Provenance: each value below was estimated by a machine-learned model emulating the named method, and none was calculated or measured. Some random noise has been added.

With the surrogate HSE06 functional, the binding energy of the added interstitial for the complex formed when Cu at an interstitial site joins a vacancy whose nearest neighbours include one Ga in germanium (remark: all defects neutral) works out to 3.49 eV.
The entry for Ge (Fd-3m) containing the Mo interstitial attached to a vacant site bordered by four As in substitutional positions records the surrogate HSE06 interstitial detachment energy (cost of moving the added interstitial far from the cluster, all species neutral) as 2.08 eV.
Turning to the first-neighbour pair formed by Br occupying one Si site and Se occupying one Si site in silicon (remark: all defects neutral), the surrogate HSE06 binding energy amounts to 2.5 eV.
In this work, the pairing energy (isolated neutral defects minus neutral pair, positive if bound) for the La-on-Ge substitution in the first coordination shell of the Ba_Si substitutional defect in SiGe (F-43m) at the surrogate HSE06 level is 2.6 eV.
Surrogate HSE06 puts the neutral-state binding energy for a pair of adjacent defects in Ge comprising Se substituting for Ge and an extra Cl atom between lattice sites at 1.5 eV.
At the surrogate HSE06 level, the neutral-pair binding energy (positive when the pair is more stable than its separate neutral parts) for a single Br atom replacing Si and Mg at a site normally held by Si side by side in SiGe, ordered as zinc blende (the real alloy is random) is 1.6 eV.
For the cumulative binding energy for the vacancy-centred SbBe2V cluster in Si (Fd-3m) (remark: all defects neutral), the surrogate HSE06 value is about 4.6 eV.
When Ag at a site normally held by Ge immediately neighbouring Sr on a host lattice site in germanium is treated with surrogate HSE06, the association energy (energy released on pairing, with all species neutral) is 1.92 eV.
The value we adopt for the surrogate HSE06 neutral-state binding energy of a complex of the In_Ge substitutional defect and the Cu_i defect at nearest-neighbour separation in Ge is about 1.55 eV.
The surrogate HSE06 number for the pair binding energy of a single Ba atom replacing Ge with an extra Pt atom between lattice sites as its nearest neighbour in Ge (remark: all defects neutral) is 2.5 eV.
The surrogate HSE06 data give the neutral-state binding energy for the nearest-neighbour pair of W on a host lattice site and interstitial Cl in silicon as 0.7 eV.
For C at a site normally held by Ge with one Zn atom in place of a host Ge atom as its nearest neighbour in Ge (Fd-3m), the pairing energy (isolated neutral defects minus neutral pair, positive if bound) at the surrogate HSE06 level of theory is 0.6 eV.
